A machine-learned model estimated all of the following values to approximate the stated functional; they are not calculations or measurements. Some random noise has been added.

[ML-r2SCAN meta-GGA] The relaxed separation energy per unit area for an interface holding oxygen at a coverage of 0.50 ML between Ba(110) and MgSiN2(100) (β-NaFeO2 type) (remark: not checked against measurements) is 1.1 J m-2.
Density functional theory with ML-r2SCAN meta-GGA puts the dopant segregation energy (best interface site relative to the semiconductor interior, negative if the interface is preferred) for a single silver interstitial at the W (bcc)/Si(110) interface (remark: an idealized interface) at about -2.11 eV.
In ML-r2SCAN meta-GGA, the dopant segregation energy associated with the O_i defect at the interface of Si(111) with an overlayer of WB2 (remark: an idealized interface) is -0.9 eV.
ML-r2SCAN meta-GGA | a substitutional tellurium atom placed at the NbNi3-on-Si(111) interface (remark: an idealized interface) | interface segregation energy | -1.23 eV
Evaluating the relaxed film-substrate work of separation for Sn(100) on Ta2O5(100) (B-type pentoxide type) with chlorine at a dose of 5.6e14 cm^-2 where the two meet (remark: this method failed a lab check: a work of adhesion's change between two substrates) with ML-r²SCAN+rVV10 gives 0.3 J m-2.
We consider Sn at the B position paired with a F interstitial in cubic AsB, for which the ML-HSE06 hybrid DFT binding energy E_b (neutral pair from neutral constituents, positive = bound) is 1.5 eV.
Based on ML-r2SCAN meta-GGA, the interfacial dopant segregation energy for substitutional magnesium on the Si site in the interfacial region of Hf2Cu/Si(001) (remark: an idealized interface) is estimated at -2.83 eV.
